Estimated by a model fitted to DFT

TaIr3(100) [Pm-3m]/bismuth oxyselenide (103) [I4/mmm] by estimated r2SCAN+rVV10 (remark: this method failed a lab check: work of separation) -> work of separation per unit area 2.86 J m⁻²